Surrogate-model predictions

With ML-estimated r2SCAN+rVV10, we obtain for Th(111) on top of Zr₅Te₄(110) a W_sep of 1.57 J/m^2. With ML-estimated r2SCAN+rVV10, we obtain for V₅Si₃(101) on top of Sr₂Si(100) (remark: this method failed a lab check: work of separation) a W_sep of 1.77 J/m^2. Calculations on Fe(110) on top of LaNi₂(111) with ML-estimated r2SCAN+rVV10 yield a W_sep of 2.95 J/m^2. Calculations on YH₂(111) on top of Ag₂F(01-11) with ML-estimated r2SCAN+rVV10 yield a W_sep of 2.5 J/m^2.